According to ML-r2SCAN+rVV10, amorphous Al37Hf31Si32 oxide (remark: a learned potential made the glass) has a Young's modulus of 113 GPa. At the ML-r2SCAN+rVV10 level, the (100) surface plane of Ta8In2Si2Ge3 (space group C2/m) shows a surface energy of 1.9 J/m2. According to ML-r2SCAN, the (010) surface plane of MgAu2Ga3 (space group Immm) has a work function of 4.3 eV. According to ML-r2SCAN, Zr2TaGe2 (space group P4/mbm) has a shear modulus of 101 GPa.